Machine-learning estimates:

With ML-hybrid DFT (HSE06), we obtain for the S_F defect in Ba2ZnF6 in I4/mmm, no. 139 (remark: further charges may be stable) a (0/1-) defect level above the top of the valence band of 2.66 eV.
With ML-r2SCAN with HSE06 band edges, we obtain for the Mg_Sc defect in Sc2WO6 in P4_2/mnm, no. 136 (remark: further charges may be stable) a (0/1-) defect level above the top of the valence band of 0.65 eV.
Calculations on the C_Se defect in silver aluminum selenide in I-42d, no. 122 with ML-r2SCAN with HSE06 band edges (remark: further charges may be stable) yield a (0/1-) defect level above the top of the valence band of 0.75 eV.
Calculations on In on Cd's site in CdZn4Te4S in Imm2 with ML-hybrid DFT (HSE06) (remark: further charges may be stable) yield a (0/1-) defect level above the top of the valence band of 1.75 eV.
Calculations on the V_H defect in B12H18Al2Cl6Se2 in C2/c, no. 15 with ML-DD-RSH-CAM (remark: further charges may be stable) yield a (0/1-) defect level above the top of the valence band of 4.40 eV.
With ML-hybrid DFT (HSE06), we obtain for the As_Si defect in topaz (Al2SiO4F2) (remark: further charges may be stable) a (0/1-) defect level above the top of the valence band of 5.11 eV.
Calculations on the Mg_Al defect in AgCd2AlS4 in I-42m, no. 121 with ML-hybrid DFT (HSE06) (remark: further charges may be stable) yield a (0/1-) defect level above the top of the valence band of 0.31 eV.
Calculations on the V_N defect in carbon nitride in P31c, no. 159 with ML-hybrid DFT (HSE06) (remark: further charges may be stable) yield a (0/1-) defect level above the top of the valence band of 3.44 eV.